Surrogate-model predictions for possibly hypothetical materials

Compound & Space group & Theory & Mean electron mass [electron masses] \\
\hline
B3N3H3F3 & R-3c & ML-r2SCAN+rVV10 & 0.63 \\
I3BiO6 & R3 & ML-r2SCAN+U & 1.26 \\
B12H26N6O8 & P-1 & ML-r2SCAN+rVV10 & 3.2 \\
LaLi8PoN3 & P1 & ML-r²SCAN & 0.56 \\
GaCuON & Pca21 & ML-HSE06 with spin-orbit coupling where it matters, over all directions & 1.60 \\
AgRb2BBrF7 & P-1 & ML-r²SCAN & 4.1 \\
Cr2H18C27N2O12 & P-1 & ML-r2SCAN+rVV10 & 11.6 \\
LaOSe & I4/mmm & ML-r2SCAN+U & 0.50 \\
V5Cs2O13 & I4mm & ML-r2SCAN+U & 5.9 \\
BiScTm2Te6 & Pm & ML-r²SCAN & 0.87 \\
Nb4Cs8SBr20O3 & C2/m & ML-r2SCAN+rVV10 & 9.9 \\
GaRbK2Cs2S4 & Pm & ML-r²SCAN & 0.38 \\
C11H9NO4 & P-1 & ML-r2SCAN+rVV10 & 6.6 \\
K7Sr3H10F23 & P4/mbm & ML-r²SCAN & 0.61 \\
KLiHfS3 & Cmcm & ML-r2SCAN+rVV10 & 0.65 \\
La3Ba2Si3O12H & P63/m & ML-r²SCAN & 8.8 \\
TaZr2GaO8 & P-1 & ML-r²SCAN & 2.15 \\
CdBeGe2Sb4 & I-4 & ML-r²SCAN & 0.175 \\
MgTc2O8 & C2/m & ML-r2SCAN+U+rVV10 & 2.9 \\
InSbF4 & P21/c & ML-r²SCAN & 0.98 \\
Ag2NaCoN6O12 & I41/amd & ML-r2SCAN+U & 5.0 \\
Cs2Al2Sb2O7 & P-3m1 & ML-r²SCAN & 0.82 \\
Nb6Ti3HfTe6O35 & R-3m & ML-r²SCAN & 2.62 \\
Co8TeO10 & I-4m2 & ML-r2SCAN+U & 0.89 \\